Calculated results with some random noise added

beta-Si₃N₄, interstitial O atom adjacent to an O substitutional on N (Oᵢ–O_N) / approximate HSE (remark: the host may rearrange around O_N(0)) / binding energy (positive if they attract) (between neutral defects): 4.5 eV
beta-Ga₂O₃, In substitutional on Ga adjacent to a Hf substitutional on Ga (InGa–HfGa) / approximate HSE / binding energy (positive if they attract) (Hf_Ga(+1) + In_Ga(0) → Hf_Ga–In_Ga(+1)): 0.32 eV
cubic diamond (C), substitutional Ge dopant adjacent to a substitutional Al dopant (GeC–AlC) / approximate HSE / transition level above valence band (0/-1): 3.22 eV
4H-SiC, interstitial F atom adjacent to a P substitutional on Si (Fᵢ–P_Si) / approximate HSE / transition level above valence band (+2/0): 0.64 eV
m-HfO₂, interstitial Li atom adjacent to a Ba substitutional on Hf (Liᵢ–Ba_Hf) / approximate HSE (remark: the host may rearrange around Ba_Hf–Li_i(+1); the host may rearrange around Ba_Hf(0)) / binding energy (positive if they attract) (Ba_Hf(0) + Li_i(+1) → Ba_Hf–Li_i(+1)): -0.05 eV
Si, interstitial C atom adjacent to a substitutional Sb dopant (Cᵢ–Sb_Si) / approximate HSE / transition level above valence band (+2/+1): -0.35 eV
zincblende ZnS, Ga diffusing interstitially, q=+1 / approximate r²SCAN / migration barrier (in all three dimensions): 0.2 eV
GaN, interstitial Be atom adjacent to a Ca substitutional on Ga (Beᵢ–Ca_Ga) / approximate HSE / binding energy (positive if they attract) (between neutral defects): 4.5 eV